Surrogate-model predictions

{"formula": "orthorhombic Pd3Te2(021) covered by cubic YP(100)", "xc": "ML-predicted r2SCAN+rVV10", "ideal work of separation [J m-2]": 1.38}
{"formula": "P63/mmc Ru(10-10) on Fm-3m YB12(100)", "xc": "ML-predicted r2SCAN+rVV10", "ideal work of separation [J m-2]": 4.9}